These calculated values have been blurred a little, so none is exact

approximate HSE06 predicts that the Au_Si substitutional defect with an extra H atom between lattice sites as its nearest neighbour in silicon has a ε(+1/0) above the valence band maximum of 0.17 eV. approximate HSE06 gives Ga on the Hf site paired with La in place of one Zr atom in Hf0.5Zr0.5O2 in hafnia's polar orthorhombic form, with Hf and Zr in alternate (001) planes (remark: some electrons of Ga_Hf–La_Zr(-4) may be the host's own; the host may rearrange around Ga_Hf–La_Zr(-4)) a (-2/-4) level measured from the valence band maximum of 5.9 eV. approximate HSE06 gives the +3 state of Al_int in diamond a migration barrier (in all three dimensions) of 2.16 eV. approximate HSE06 gives a single Si atom replacing Ge adjacent to Al at a site normally held by Ge in alpha-Ge a binding energy of the -1 complex of 0 eV. approximate HSE06 predicts that the Ga vacancy directly beside Si occupying one Ga site in alpha-GaN has a binding energy (Fermi level at mid-gap) of 1.45 eV. approximate HSE06 predicts that Ti at a Si site next to an extra, interstitial O atom in 4H-SiC (space group P63mc) has a stabilization energy of the pair in Ti_Si(0) + O_i(+1) → Ti_Si–O_i(+1) of 1.04 eV. approximate HSE06 predicts that a V_Si vacancy in orthorhombic Si2N2O (remark: the host may rearrange around v_Si(-2); v_Si can rearrange into a lower defect) has a transition level above valence band (0/-2) of 2.84 eV. approximate HSE06 predicts that a Zr vacancy beside a vacant O site in zircon (ZrSiO4) (remark: v_O–v_Zr(-4) may not be converged; v_Zr(-4) may not be converged) has a complex binding energy with E_F at the host's own trapped electron's level of -0.05 eV. approximate HSE06 gives one N atom in place of a host O atom paired with Mg at a site normally held by Ti at nearest-neighbour distance in anatase TiO2 (remark: Mg_Ti–N_O(+5) has rearranged away from the named sites; Mg_Ti–N_O(+5) may not be converged; the host may rearrange around Mg_Ti(+2); the host may rearrange around N_O(+7); N_O(+7) may not be converged) a complex binding energy with E_F at the host's own trapped hole's level of 1.02 eV. approximate HSE06 gives an interstitial H atom next to F occupying one O site in quartz-type GeO2 a binding energy in the neutral charge state of 2.87 eV. approximate HSE06 predicts that Mg at a site normally held by Si next to Al at a site normally held by Si in alpha-quartz SiO2 (space group P3221) (remark: the host may rearrange around Al_Si–Mg_Si(0); the host may rearrange around Mg_Si(0)) has a binding energy, neutral complex from neutral partners of 2.54 eV. approximate HSE06 predicts that a complex of the O monovacancy and substitutional N on the O site at nearest-neighbour separation in monoclinic HfO2 (space group P21/c) (remark: N_O–v_O(+6) may not be converged) has a fixed-charge binding energy for N_O(+4) + v_O(+2) → N_O–v_O(+6) of -0.71 eV. approximate HSE06 gives a nearest-neighbor pair of a C_B substitution and a C atom occupying a B site in cubic BN a pair binding energy for a Fermi level at mid-gap of -0.77 eV. approximate HSE06 predicts that substitutional N on the O sublattice next to a vacancy on the O site in α-Al2O3 (space group R-3c) has a ε(+1/0) − E_V of 3.73 eV. approximate r2SCAN predicts that interstitial Si atoms [+4] in crystalline InGaZnO4, with Ga and Zn ordered in rows (remark: In r2SCAN a form with the displaced host atom further from the guest, or the host further rearranged, lies up to 0.4 eV below the lowest compact form) has a diffusion barrier (along [0 1 0]) of 1.76 eV. approximate HSE06 predicts that N on the O site paired with Si on the In site in bixbyite In2O3 has a transition level above valence band (+4/+3) of 1.12 eV. approximate HSE06 gives a complex of fluorine at an oxygen site and fluorine on the oxygen site in monoclinic ZrO2 (space group P21/c) an association energy for F_O(0) + F_O(+1) → F_O–F_O(+1) of -0.32 eV. approximate HSE06 gives the 1NN complex of the Li-on-Be substitution with a single O vacancy in wurtzite BeO a +1/0 thermodynamic level (from VBM) of 4.58 eV. approximate HSE06 predicts that a complex of Mg at a site normally held by Ga and a single Al atom replacing Ga at nearest-neighbour separation in beta-Ga2O3 has a pair binding energy at total charge 0 of 0.2 eV. approximate HSE06 predicts that the Si_Al substitutional defect and a single O atom replacing N side by side in wurtzite AlN has a +2/0 level, VBM-referenced of 3.74 eV. approximate HSE06 predicts that the first-neighbour pair formed by the F_i defect and an interstitial F atom in CaF2 (space group Fm-3m) has a transition level above valence band (-1/-2) of 2.33 eV. approximate HSE06 predicts that the 1NN complex of one Ga atom in place of a host Mg atom with one B atom in place of a host Mg atom in MgO (space group Fm-3m) (remark: B_Mg–Ga_Mg(-2) has rearranged away from the named sites; B_Mg–Ga_Mg(-3) has rearranged away from the named sites; the host may rearrange around B_Mg–Ga_Mg(-3); some electrons of B_Mg–Ga_Mg(-3) may be the host's own) has a -2/-3 level relative to the VBM of 6.37 eV. approximate r2SCAN gives the B interstitial in rock-salt TiC a migration barrier (in all three dimensions) of 1.62 eV. approximate r2SCAN gives fluorine migration by the interstitial mechanism in ZnS (space group F-43m) (zinc-blende, charge -1) a rate-limiting migration barrier (in all three dimensions) of 1.17 eV. approximate HSE06 predicts that Mg substituting for In next to O substituting for P in cubic InP (space group F-43m) has a complex binding energy for total charge 0 of 0.92 eV. approximate HSE06 predicts that B substituting for Ga and one Se atom in place of a host As atom side by side in zinc-blende GaAs has a binding energy with the Fermi level at mid-gap of -0.25 eV. approximate HSE06 predicts that the first-neighbour pair formed by the Ta_Sn substitutional defect and Sb at a site normally held by Sn in tetragonal rutile SnO2 (remark: at or just beyond a band edge in HSE06) has a thermodynamic +2/0 level above the valence band of 2.8 eV. approximate HSE06 gives the oxygen vacancy paired with the oxygen vacancy in bixbyite Y2O3 an energy of the +4/+3 transition above the valence band top of 2.35 eV. approximate HSE06 gives Zr on the La site in A-type La2O3 a +1/-1 level, VBM-referenced of 4.5 eV. approximate HSE06 predicts that Te on Sb's site next to Te on Sb's site in zinc-blende GaSb (space group F-43m) has a binding energy associated with Te_Sb(+1) + Te_Sb(+1) → Te_Sb–Te_Sb(+2) of 0.1 eV. approximate HSE06 predicts that a vacancy of As next to a vacancy of Ga in In0.5Ga0.5As, with In and Ga in alternate (001) planes (the real alloy is mostly random) (remark: at or just beyond a band edge in HSE06) has a +1/0 thermodynamic level (from VBM) of -0.33 eV. approximate r2SCAN predicts that Na in interstitial configuration in charge state +1 in bixbyite Sc2O3 has a migration barrier (in all three dimensions) of 1.23 eV.